# Values estimated by a neural network for real and hypothetical materials (not simulated directly)

With ML-r²SCAN with HSE06's shift, we obtain for a-Al0.72Ta0.28O1.78 (remark: a learned potential made the glass; this method failed a lab check) an index of refraction at 633 nm of 1.83. Calculations on amorphous hafnium silicon yttrium oxynitride (Hf0.76Si0.14Y0.1O1.78N0.114) with ML-r²SCAN with HSE06's shift (remark: a learned potential made the glass; this method failed a lab check) yield an index of refraction at 633 nm of 2.05. With ML-r²SCAN with HSE06's shift, we obtain for a-SiC:H (23 at.% Si, 46 at.% C and 31 at.% H, 2.080 g/cm3) (remark: a learned potential made the glass; this method failed a lab check) an index of refraction at 633 nm of 2.28. With ML-r²SCAN with HSE06's shift, we obtain for amorphous silicon boron aluminum oxynitride (Si0.47B0.28Al0.25O0.694N0.694) (remark: a learned potential made the glass; this method failed a lab check) an index of refraction at 633 nm of 1.77.